Estimates, from a fitted model

# ML-estimated Debye temperature [kelvins]; ML-estimated α_L [10⁻⁶/K]; ML-estimated thermal conductivity [W m⁻¹ K⁻¹]
Ta₀.₉₅Nb₀.₀₅: 256, 6.7, 51
TaRh₂: 315, 8.3, 11.3
Sr2CuCrO6: 366, 12.2, 2.08
tetragonal NdCoGe₀.₀₁Si₀.₉₉ (P4/nmm): 317, 9.9, 7.1
Na₁.₈₄Li₀.₁₆ZnGe₂S₆: 254, 14.8, 1.30
PbAs₂: 180, 16.2, 3.94
Mn3Ga5: 344, 19.1, 8.2
Sr₂GdCu₃O₆: 373, 13.6, 3.70
KTe2: 141, 30.2, 0.81
YbGe₂: 261, 15.7, 14.2
InSiSe₃: 200, 12.1, 1.32
Ba₂Cu₂ReSe₅: 195, 14.8, 0.77
Ba2LaYTe5: 179, 13.4, 0.65
Zr₆Rh₇Ge₁₆: 354, 10.5, 4.98
Ir₁.₆Cr₀.₄NiGe: 278, 10.7, 4.48
orthorhombic TbPtB₂ (Pnma): 397, 9.2, 16.3
PrPt2Ni3: 318, 10.9, 29.3
Ti₇B₃: 625, 8.5, 28.5
Sr₃LiZnAg₃Sb₄: 225, 18.3, 0.95
VPt₃Se₂: 206, 11.4, 1.92
Ni₆NW₆: 413, 7.6, 10.4
GdBi₂: 152, 14.8, 11.6
Zr1.12Ir0.98Sb0.27Cd0.63 (F-43m): 251, 8.6, 7.5
RuC₃: 653, 5.2, 63
LaEuPO: 268, 13.2, 1.83
RbGaI₄: 107, 32.9, 0.499
As₁.₅₄Pb₀.₄₆Pd: 240, 12.2, 11.2
CuHg2FeSe4: 174, 6.6, 1.27
BPd₇: 272, 11.3, 43.1
Sm₄NiIn: 195, 14.3, 2.48
V₅Bi₄: 203, 14.7, 2.48
MgGa₂Si₄C₂: 568, 8.4, 7.5